## Y4Sc8Ir3 (P21/m)
ML-r²SCAN results
B0: 66 GPa

## BaSe2O5 (P21/c)
ML-r²SCAN results
static k value: 9.5